Estimates, from a fitted model

# ML-estimated lattice thermal conductivity [W m⁻¹ K⁻¹]; ML-estimated energy of formation [eV per atom]; ML-estimated room-temperature thermal conductivity [W/(m K)]; ML-estimated Young's modulus [GPa]
EuAu2Sb2 is 1.07, -0.59, 11.9, 54
BaGe5Se6 is 0.74, -0.59, 0.61, 45
CoMo3S4 is 5.6, -0.69, 3.54, 120
Sr3BSb3 is 1.26, -0.77, 1.42, 46
Nb0.8Ba0.01Co0.99Sb is 3.98, -0.36, 6.2, 190
orthorhombic Cu0.0075Ag0.0025Bi2S3 (Pnma, #62) is 1.02, -0.30, 0.83, 48
Ba0.9Eu0.1Ge3Pt is 2.21, -0.67, 17.4, 100
Zr5MnSb3Au2 is 3.44, -0.73, 4.45, 150
In6RhRu is 1.18, -0.28, 3.36, 110
ZnAgAs is 0.99, -0.13, 1.57, 77
V2Fe3Bi3Pd3Au4 is 1.55, -0.11, 5.9, 80
ScNb3Se6 is 4.06, -1.24, 2.67, 120
HgBiTeO is 0.76, -0.57, 0.97, 49
MgTi(PdBi)2 is 2.59, -0.51, 2.31, 90
monoclinic Nb1.92Ti0.08CrSe4 (C2/m, #12) is 2.95, -0.93, 1.52, 120
F-43m ZrMnN is 18.0, -1.22, 17.0, 290